# Properties predicted by machine learning for materials that may not exist

amorphous HfxSi1−xO2 (x = 0.6)/SiGe3 interface; ML-r2SCAN with hybrid band edges (remark: a learned potential made the glass; this method failed a lab check); conduction band discontinuity (Hf0.6Si0.4O2 relative to SiGe3) 2.84 eV
ZnSe2O5 (C2/c), (10-1) surface, from the bulk band edges; ML-HSE06; ionization potential (IP) 7.18 eV
intermetallic La8Rh3Ir2 (C2/m), (100) surface; ML-RPBE; E_ads of NH (RPBE) -0.73 eV
SrMgSbF (P4/nmm), oxygen-on-antimony substitution; ML-r2SCAN with HSE06 band edges (remark: further charges may be stable); (1+/0) donor level above the valence band 1.63 eV
W3Te4 (tungsten telluride) (R-3), (0001) surface; ML-RPBE; Ead of C using RPBE 3.65 eV
TlAlSiO4 (P21/c); ML-r2SCAN+rVV10; average electron effective mass 0.80 m₀
HgSnSe (mercury tin selenide) (P3m1); ML-r²SCAN; E_form -0.22 eV atom⁻¹
Y27CuB53 (yttrium copper boride) (P-6m2), (10-11) surface; ML-r²SCAN; surface formation energy 1.95 J/m²
YVCo2Sb2 (yttrium vanadium cobalt antimonide) (Amm2), missing vanadium atom; ML-HSE06 (remark: further charges may be stable); acceptor ionization energy (0/1-) 0.56 eV
Ag6MgBr8 (Fm-3m); ML-HSE06; predicted band gap 2.29 eV
crystalline TaTi on an amorphous HfO2 substrate, interfacial oxygen 4.5 nm⁻²; ML-r²SCAN (remark: a learned potential made the glass; this method failed a lab check); effective work function (EWF) 3.74 eV
melt-quenched amorphous 83ZnO–12.3Ga2O3–4.7In2O3 (mol%); ML-r2SCAN+rVV10 (remark: a learned potential made the glass); ΔE_form -1.67 eV atom⁻¹
intermetallic Cu2AuZn2 (I4/mmm), (116) surface; ML-r2SCAN+rVV10; surface formation energy 1.52 J/m²
Nb2O5 (niobium oxide) (Pmmn), (001) surface, from the bulk band edges; ML-r²SCAN; ionization potential (IP) 8.61 eV
intermetallic Ba6CrPdRh6 (Pm); ML-r²SCAN; intrinsic resistivity at 300 K 87 uOhm cm
CaBeAgP3S10 (P-1); ML-r²SCAN; rigidity modulus 9.7 GPa
amorphous Si32Sn31Ge23Al14 oxide; ML-r2SCAN+rVV10 (remark: a learned potential made the glass); ΔE_form -2.25 eV atom⁻¹
Mg2HgSnS4 (I-42m), (001) surface; ML-r2SCAN+rVV10; ionization potential (IP) 5.68 eV
melt-quenched amorphous Ge13As13Se53Te21; ML-r2SCAN+rVV10 (remark: a learned potential made the glass); density (d) 4.61 g/cm3
U4PdAu2Si (uranium palladium gold silicide) (R-3m); ML-r²SCAN; predicted band gap 0.00 eV
P42/mnm IrO2(101) on R-3m Bi(01-12); ML-r2SCAN+rVV10 (remark: this method failed a lab check); work of separation per unit area 1.24 J/m²
Ti (P63/mmc), single tungsten impurity atom; ML-r²SCAN; solution energy relative to the elemental solute 0.75 eV
Zr3Cu4Si6 (zirconium copper silicide) (I4/mmm); ML-r²SCAN; Drude plasma frequency 3.24 eV
RbBiCl4 (rubidium bismuth chloride) (P2/c); ML-r2SCAN+rVV10; average electron effective mass 1.30 m₀